ML-r2SCAN+rVV10 predicts that Im-3m Li(111) on P42/n Nb3Si(110) (remark: this method failed a lab check) has a work of separation of 2.15 J m-2.
ML-r2SCAN+rVV10 gives GaSe(0001) [P-6m2] grown on hexagonal WS2(0001) (remark: this method failed a lab check) a work of separation of 0.26 J m-2.
ML-r2SCAN+rVV10 predicts that trigonal MgBr2(0001) grown on hexagonal LiPd(0001) (remark: this method failed a lab check) has a work of separation of 0.38 J m-2.
ML-r2SCAN+rVV10 predicts that monoclinic Nb2Se3(10-1) grown on cubic Si(110) (remark: this method failed a lab check) has a work of separation of 0.90 J m-2.
ML-r2SCAN+rVV10 predicts that monoclinic Y2Si2O7(110) grown on orthorhombic Nb5B6(010) (remark: this method failed a lab check) has a work of separation of 1.99 J m-2.
ML-r2SCAN+rVV10 gives cubic ZnGa2O4(110) grown on hexagonal GaS(0001) (remark: this method failed a lab check) a work of separation of 0.30 J m-2.
ML-r2SCAN+rVV10 gives cubic Cs2PbCl6(110) grown on cubic ErMg(100) (remark: this method failed a lab check) a work of separation of 3.57 J m-2.
ML-r2SCAN+rVV10 predicts that cubic ThSe(100) grown on cubic BaS(100) (remark: this method failed a lab check) has a work of separation of 0.63 J m-2.
ML-r2SCAN+rVV10 gives rhombohedral SrCN2(11-20) grown on orthorhombic Sr2Nb2O7(010) (remark: this method failed a lab check) a work of separation of 0.85 J m-2.
ML-r2SCAN+rVV10 predicts that Pnma BaCl2(001) on C2/c CaGa4O7(20-1) (remark: this method failed a lab check) has a work of separation of 0.92 J m-2.
ML-r2SCAN+rVV10 predicts that cubic AlP(110) grown on tetragonal TiAl(001) (remark: this method failed a lab check) has a work of separation of 3.22 J m-2.
ML-r2SCAN+rVV10 gives tetragonal Sr2TiO4(001) grown on tetragonal AlInP2(112) [zincblende (110)] (remark: this method failed a lab check) a work of separation of 0.90 J m-2.
ML-r2SCAN+rVV10 predicts that cubic SrO(100) grown on monoclinic Ba2ZnO3(001) (remark: this method failed a lab check) has a work of separation of 0.75 J m-2.
ML-r2SCAN+rVV10 predicts that cubic ScF3(110) grown on tetragonal BaTiO3(100) (remark: this method failed a lab check) has a work of separation of 1.20 J m-2.
ML-r2SCAN+rVV10 gives cubic PbSe(100) grown on rhombohedral LiCoO2(10-14) (remark: this method failed a lab check) a work of separation of 0.70 J m-2.
ML-r2SCAN+rVV10 gives tetragonal MoO2(100) grown on tetragonal AlInP2(100) [zincblende (110)] (remark: this method failed a lab check) a work of separation of 1.13 J m-2.
ML-r2SCAN+rVV10 predicts that hexagonal Ru(0001) grown on orthorhombic InS(101) (remark: this method failed a lab check) has a work of separation of 2.39 J m-2.
ML-r2SCAN+rVV10 predicts that hexagonal MoC(10-10) grown on rhombohedral CdCN2(01-12) (remark: this method failed a lab check) has a work of separation of 1.16 J m-2.
ML-r2SCAN+rVV10 gives orthorhombic SiS2(010) grown on cubic ZnAl2S4(110) (remark: this method failed a lab check) a work of separation of 0.16 J m-2.
ML-r2SCAN+rVV10 predicts that I4/mcm KN3(100) on R-3m RbTmO2(10-14) (remark: this method failed a lab check) has a work of separation of 0.44 J m-2.
ML-r2SCAN+rVV10 gives hexagonal CdSe(10-10) grown on orthorhombic ScGe2(010) (remark: this method failed a lab check) a work of separation of 1.28 J m-2.
ML-r2SCAN+rVV10 predicts that P-3m1 Ag2F(01-11) on I-42d SiO2(101) (remark: this method failed a lab check) has a work of separation of 1.85 J m-2.
ML-r2SCAN+rVV10 predicts that tetragonal HfSiS(001) grown on cubic PdAs2(110) (remark: this method failed a lab check) has a work of separation of 0.53 J m-2.
ML-r2SCAN+rVV10 predicts that cubic CoCr2O4(100) grown on cubic KMgF3(100), lattice match 2 (remark: this method failed a lab check) has a work of separation of 1.16 J m-2.
ML-r2SCAN+rVV10 gives tetragonal WSi2(101) grown on orthorhombic NiGe(011) (remark: this method failed a lab check) a work of separation of 2.51 J m-2.
ML-r2SCAN+rVV10 gives cubic LiTl(110) grown on tetragonal HfO2(100) (remark: this method failed a lab check) a work of separation of 1.27 J m-2.
ML-r2SCAN+rVV10 predicts that orthorhombic BaTiO3(010) grown on AlGaP2(100) [P-4m2] [zincblende (110)] (remark: this method failed a lab check) has a work of separation of 1.68 J m-2.
ML-r2SCAN+rVV10 predicts that cubic Pt(111) grown on cubic Bi2Sn2O7(110) (remark: this method failed a lab check) has a work of separation of 1.04 J m-2.
ML-r2SCAN+rVV10 predicts that tetragonal InGaP2(100) [zincblende (110)] grown on hexagonal BN(0001) (remark: this method failed a lab check) has a work of separation of 0.27 J m-2.
ML-r2SCAN+rVV10 predicts that tetragonal Cu2ZnGeS4(001) grown on cubic Xe(111) (remark: this method failed a lab check) has a work of separation of 0.21 J m-2.
ML-r2SCAN+rVV10 gives I41/amd Mo2N(001) on P63/mmc CuAlO2(10-10) (remark: this method failed a lab check) a work of separation of 1.58 J m-2.
ML-r2SCAN+rVV10 gives cubic LiBr(110) grown on orthorhombic Sr2Sn(100) (remark: this method failed a lab check) a work of separation of 0.57 J m-2.